Estimates, from a fitted model

# ML-estimated formation enthalpy [eV/at.]; ML-estimated thermal conductivity k [W/(m K)]; ML-estimated highest phonon frequency [cm^-1]; ML-estimated volume per atom [Å³]; ML-estimated Vickers hardness [GPa]
Co2TiPt is -0.49 39.8 245 12.85 5.1
Rb4MnCl6 is -2.1 0.95 216 31.2 0.48
Nb3O6N is -2.6 2.65 966 12.63 11
Cs4Br7 is -1.6 0.52 168 41.8 0.35
Rb2CdBr4 (P4/mmm) is -1.7 0.71 174 36.5 0.35
VCl5 is -1.1 1.28 518 26.2 1.0
Na3CoMoN4 is -0.41 3.29 980 14.64 4.5
MgAg2SnSe4 is -0.56 0.67 287 26.7 1.5
ZnTl4I6 (P4nc) is -0.66 0.298 140 37.9 0.47
Y0.52Al0.48N is -1.7 7.3 762 13.05 14
Cs10Mn3CdF24 is -2.9 0.78 556 19.82 1.9
Sn3O2 is -1.1 3.85 451 20.0 2.8
SrCe0.97Y0.03O2.975 (Pnma) is -3.5 3.33 604 15.67 6.7
europium orthotantalate (EuTaO4) is -3.4 4.46 797 12.57 9
Na2Ti2Nb2FeO11 is -2.8 1.94 857 11.44 7.0
Mg7Pt3 (P63mc) is -0.62 52 299 18.66 4.6
Pr5H6Br3O9 is -2.6 1.89 2438 14.37 2.9
NbAlIr2 is -0.73 19.5 304 14.92 10
CeSiS4 is -1.6 1.62 563 23.1 3.0
MoV2O6 is -2.3 5.5 744 10.30 11
Pt0.93Ir0.07 is 0.06 44.6 191 15.03 0.9
Ir0.45Sn0.55O2 is -1.4 25.2 781 11.43 14
Co8.9Mo4.1 is -0.03 19.0 307 12.10 8
Ba2CoB2SbF9 is -3.1 1.36 1054 15.46 3.6